These calculated values have been blurred a little, so none is exact

4H-carborundum, diffusion of interstitial S, q = +2, unpaired electrons: 2
functional: approximate DFT-HSE06
remark: The search reached its limit of time before it had tried every likely hop, so a lower path is likelier than usual; In r2SCAN, with 0 unpaired electrons, a form that isn't compact lies up to 1.0 eV below the one that the barrier counts from; In r2SCAN, in the spin of this record, a form with the displaced host atom further from the guest, or the host further rearranged, lies up to 0.4 eV below the lowest compact form; If the spin changes on the way, to 0 unpaired electrons, the barrier in r2SCAN could be as low as 2.37 eV; If the spin changes on the way, to 0 unpaired electrons, the barrier in HSE06 could be as low as 2.30 eV
migration barrier in the (0 0 1) plane: 2.83 eV

monoclinic hafnium dioxide [#14], S replacing O
functional: approximate DFT-HSE06
ε(-/0) − E_v: 5.55 eV

Sc2O3 [Ia-3], He migration by the interstitial mechanism, bixbyite, charge 0
functional: approximate DFT-HSE06
energy barrier for three-dimensional migration: 1.15 eV

wurtzite gallium(III) nitride, F-Al pair (F_N–Al_Ga)
functional: approximate DFT-HSE06
ε(0/2+) − E_v: 2.1 eV

cuprite (dicopper oxide), Zn-Cl pair (Zn_Cu–Cl_O)
functional: approximate DFT-HSE06
remark: the host may rearrange around Cl_O–Zn_Cu(-1)
ε(-/0) − E_v: 1.47 eV

monoclinic ordered Hf₀.₅Zr₀.₅O₂ [#7], Si-C pair (Si_Hf–C_O), ordered alloy phase
functional: approximate DFT-HSE06
E_bind (neutral pair from neutral constituents, > 0 is attractive): 2.21 eV

β-gallia [#12], Li-Hf pair (Li_Ga–Hf_Ga)
functional: approximate DFT-HSE06
ε(+/2+) − E_v: 1.07 eV

hafnon (hafnium orthosilicate), La-F pair (La_Hf–F_O)
functional: approximate DFT-HSE06
E_bind (E_F at midgap, > 0 is attractive): 0.92 eV

wurtzite zinc(II) oxide [#186], N-F pair (N_O–F_O)
functional: approximate DFT-HSE06
ε(0/+) − E_v: 0.7 eV

rutile (titania), Nb-Mg pair (Nb_Ti–Mg_Ti)
functional: approximate DFT-HSE06
remark: sensitive to the host's soft mode; the host may rearrange around Mg_Ti–Nb_Ti(+1)
E_bind ((Mg_Ti-Nb_Ti)⁺ formed from Mg_Ti⁰ + Nb_Ti⁺, > 0 is attractive): 0.05 eV

baddeleyite (zirconium oxide), Y-Ca pair (Y_Zr–Ca_Zr)
functional: approximate DFT-HSE06
remark: the host may rearrange around Ca_Zr–Y_Zr(0); the host may rearrange around Ca_Zr–Y_Zr(-1)
ε(-/0) − E_v: 0.95 eV

wurtzite aluminium nitride [#186], Ti-Be pair (Ti_Al–Be_Al)
functional: approximate DFT-HSE06
E_bind ((Be_Al-Ti_Al)⁻ formed from Be_Al⁻ + Ti_Al⁰, > 0 is attractive): 0.49 eV

theta-aluminium oxide, H-N pair (Hᵢ–N_O)
functional: approximate DFT-HSE06
ε(2-/0) − E_v: 5.6 eV

zinc-blende ZnS [F-43m], Na on Zn's site next to interstitial H
functional: approximate DFT-HSE06
E_bind ((Na_Zn-Hᵢ)²⁻ formed from Na_Zn⁻ + Hᵢ⁻, > 0 is attractive): -0.72 eV

zinc-blende Si₀.₅Ge₀.₅, vacancy-B pair (V_Ge–B_Si), ordered alloy phase
functional: approximate DFT-HSE06
remark: B_Si–v_Ge(-2) can rearrange into a lower defect; B_Si(-1) can rearrange into a lower defect; v_Ge(-1) can rearrange into a lower defect
E_bind ((B_Si-V_Ge)²⁻ formed from B_Si⁻ + V_Ge⁻, > 0 is attractive): -0.12 eV

alpha-quartz germanium oxide, vacancy-Si pair (V_O–Si_Ge)
functional: approximate DFT-HSE06
E_bind ((Si_Ge-V_O)⁰ formed from Si_Ge⁰ + V_O⁰, > 0 is attractive): -0.99 eV

α-quartz silicon dioxide, diffusion of interstitial Li, q = +1
functional: approximate DFT-r2SCAN
ΔE_m ([0 0 1] direction): 0.03 eV

diamond-cubic Ge [Fd-3m], Si on Ge's site next to interstitial O
functional: approximate DFT-HSE06
E_bind ((Si_Ge-Oᵢ)⁰ formed from Si_Ge⁰ + Oᵢ⁰, > 0 is attractive): 1.08 eV

diamond cubic Si [Fd-3m], Sb on Si's site next to Sb on Si's site
functional: approximate DFT-HSE06
E_bind ((Sb_Si-Sb_Si)²⁺ formed from Sb_Si⁺ + Sb_Si⁺, > 0 is attractive): -0.32 eV

fluorite-type calcium difluoride, diffusion of interstitial Ga, q = +3
functional: approximate DFT-r2SCAN
remark: r2SCAN's barrier changed by -0.60 eV from the smaller supercell to the larger, so it may not be converged in the cell's size
energy barrier for three-dimensional migration: 1.81 eV

A-lanthanum(III) oxide, N-Ge pair (N_O–Ge_La)
functional: approximate DFT-HSE06
E_bind ((Ge_La-N_O)⁰ formed from Ge_La⁺ + N_O⁻, > 0 is attractive): 1.05 eV

BN [F-43m], La migration by the interstitial mechanism, zinc-blende, charge +3
functional: approximate DFT-HSE06
remark: In r2SCAN a form with the displaced host atom further from the guest, or the host further rearranged, lies up to 1.0 eV below the lowest compact form
energy barrier for three-dimensional migration: 4.01 eV

bixbyite yttrium(III) oxide, vacancy-Al pair (V_O–Al_Y)
functional: approximate DFT-HSE06
ε(0/+) − E_v: 4.5 eV

cubic magnesia (MgO) [#225], B-Al pair (B_Mg–Al_Mg)
functional: approximate DFT-HSE06
remark: Al_Mg–B_Mg(-1) has rearranged away from the named sites; Al_Mg–B_Mg(-3) can rearrange into a lower defect; Al_Mg–B_Mg(-3) has rearranged away from the named sites; the host may rearrange around Al_Mg–B_Mg(-3); some electrons of Al_Mg–B_Mg(-3) may be the host's own; Al_Mg–B_Mg can rearrange into a lower defect
ε(3-/-) − E_v: 5.97 eV